Estimates from a network trained on simulations:

ML-r²SCAN run on CsGa5O8 in #12 finished: total infrared absorption intensity = 8400 km/mol